Estimated by a model fitted to DFT

[ML-DFT-HSE06] 2H-WSe2 (P63/mmc), Cd on W's site next to Re on W's site: complex binding energy (neutral pair from neutral constituents, energy released on pairing) = 1.34 eV
[ML-predicted DFT-r2SCAN] beryllium monoxide (P6_3mc), interstitial P diffusion, wurtzite, 1+ charge state: migration barrier = 1.62 eV
[estimated DFT-HSE06] hexagonal lanthanum sesquioxide (P-3m1), substitutional Ge impurity at the La site adjacent to Cr in an interstitial position (remark: shallow levels aren't counted): (+2/+3) level's depth below the conduction band minimum = 2.49 eV
[surrogate DFT-r2SCAN] zirconium(IV) oxide (P2_1/c), interstitial Ru diffusion, monoclinic, neutral charge state: migration barrier = 2.57 eV
[ML-predicted DFT-HSE06] bixbyite diindium trioxide (Ia-3), substitutional Cd impurity at the In site adjacent to a substitutional Sb impurity at the In site: complex binding energy (neutral pair from neutral constituents, energy released on pairing) = 2.8 eV
[ML-estimated DFT-HSE06] sphalerite (zinc monosulfide), substitutional C impurity at the Zn site adjacent to a substitutional O impurity at the S site: complex binding energy (C_Zn^+2 + O_S^0 → (C_Zn–O_S)^+2, energy released on pairing) = 0.78 eV
[ML-estimated DFT-r2SCAN] TiO2 (P42/mnm), F migration by the interstitial mechanism, rutile, charge +1: migration barrier = 1.55 eV
[ML-estimated DFT-HSE06] w-aluminium nitride, substitutional Si impurity at the Al site adjacent to Na in an interstitial position (remark: shallow levels aren't counted): (0/+2) level relative to the valence band maximum = 4.53 eV
[ML-estimated DFT-r2SCAN] carborundum (F-43m), v_Si-mediated Zr_Si diffusion, 3C, 2+ charge state: migration barrier = 6.17 eV
[ML-predicted DFT-HSE06] molybdenite (moly disulfide) (P6_3/mmc), substitutional Ga impurity at the Mo site adjacent to a substitutional Nb impurity at the Mo site: complex binding energy (Ga_Mo^0 + Nb_Mo^-1 + h⁺ → (Ga_Mo–Nb_Mo)^0, energy released on pairing) = 0.16 eV
[estimated DFT-HSE06] cubic diamond (carbon), substitutional Te dopant adjacent to a substitutional vanadium dopant: complex binding energy (Te_C^+1 + vanadium_C^0 → (Te_C–vanadium_C)^+1, energy released on pairing) = 3.12 eV
[ML-predicted DFT-HSE06] hafnium(IV) silicate (I4_1/amd), substitutional Be impurity at the Si site adjacent to a substitutional Br impurity at the O site: complex binding energy (Be_Si^-2 + Br_O^-1 → (Be_Si–Br_O)^-3, energy released on pairing) = -0.14 eV